Task: estimate the ML-DFT-r2SCAN result for Ca6Hf3Si2Se16 (space group I4/mmm) (at 300 K).
Answer: four-phonon share of heat-carrying phonon scattering in per cent 14.8

Q: What does ML-DFT-r2SCAN give for AuAg₅Al₄ (space group C2/m, no. 12)?
A: The interband ε_2 at 5 eV is 3.45.

Task: estimate the ML-r²SCAN+rVV10 result for Ba3Se2S (space group Immm).
Answer: C12 17 GPa

Q: What does ML-r²SCAN+U give for Fe₄Ga₂MgSr₃O₁₁ (space group C2/m, no. 12)?
A: The saturation magnetic polarisation J_s is 0.002 T.